Estimated by a model fitted to DFT

According to ML-HSE06, Ca on Si's site next to a vacancy of N in Si2N2O [Cmc21] (remark: shallow levels aren't counted) has a (+/0) defect level below the bottom of the conduction band of 5.08 eV.
At the ML-estimated HSE06 level, C on O's site next to Ca on Zr's site in HfZrO4 [Pc] (an ordered alloy) shows a binding energy of the complex for C_O⁴⁺ + Ca_Zr²⁻ -> (C_O–Ca_Zr)²⁺ (positive means attraction) of 1.87 eV.
According to estimated HSE06, C on O's site next to Si on La's site in hexagonal La2O3 [P-3m1] has a binding energy of the complex for neutral defects (positive means attraction) of 3.08 eV.
According to surrogate HSE06, the (Si_O–C_O) defect complex in theta-aluminum oxide (remark: shallow levels aren't counted) has a (0/-) defect level above the top of the valence band of 4.38 eV.
According to ML-HSE06, the (P_Ti–As_Ti) defect complex in anatase titanium dioxide has a binding energy of the complex for As_Ti⁺ + P_Ti⁺ -> (As_Ti–P_Ti)²⁺ (positive means attraction) of 0.29 eV.
At the ML-predicted HSE06 level, Be on Si's site next to S on C's site in 3C-SiC [F-43m] shows a binding energy of the complex for Be_Si²⁻ + S_C²⁺ -> (Be_Si–S_C)⁰ (positive means attraction) of 3.14 eV.
According to ML-estimated HSE06, the (Si_O–Be_Ga) defect complex in β-gallium(III) oxide (remark: shallow levels aren't counted) has a (3+/+) defect level below the bottom of the conduction band of 1.43 eV.
At the estimated HSE06 level, the (Oᵢ–Feᵢ) defect complex in bixbyite indium(III) oxide shows a binding energy of the complex for Fermi energy at the conduction band edge (positive means attraction) of 1.38 eV.
According to ML-estimated HSE06, the (Coᵢ–Vac_Hf) defect complex in monoclinic hafnia has a binding energy of the complex for Fermi energy at the conduction band edge (positive means attraction) of 1.23 eV.
At the estimated HSE06 level, the (Coᵢ–Coᵢ) defect complex in silicon-I (remark: shallow levels aren't counted) shows a (2+/+) defect level below the bottom of the conduction band of 0.5 eV.
According to ML-HSE06, the (Nᵢ–F_O) defect complex in alpha-quartz silica (remark: shallow levels aren't counted) has a (+/0) defect level above the top of the valence band of 1.34 eV.
According to surrogate HSE06, Br on N's site next to a vacancy of Ga in wurtzite GaN [P63mc] (remark: shallow levels aren't counted) has a (2+/+) defect level above the top of the valence band of 0.51 eV.
According to surrogate HSE06, the (Feᵢ–Be_Ga) defect complex in IGZO [P2/m] (ordered alloy structure) has a binding energy of the complex for Be_Ga⁻ + Feᵢ²⁺ -> (Be_Ga–Feᵢ)⁺ (positive means attraction) of 1.7 eV.
According to estimated HSE06, Ba on Ge's site next to C on O's site in α-quartz GeO2 [P3121] (remark: shallow levels aren't counted) has a (-/2-) defect level above the top of the valence band of 4.85 eV.
At the ML-estimated HSE06 level, the (Cuᵢ–Cᵢ) defect complex in zinc-blende ZnS [F-43m] shows a binding energy of the complex for Cᵢ⁺ + Cuᵢ⁺ -> (Cᵢ–Cuᵢ)²⁺ (positive means attraction) of 0.13 eV.
At the ML-HSE06 level, B on Zn's site next to Mo on Zn's site in wurtzite ZnO [P63mc] shows a binding energy of the complex for B_Zn⁺ + Mo_Zn²⁺ -> (B_Zn–Mo_Zn)³⁺ (positive means attraction) of -0.61 eV.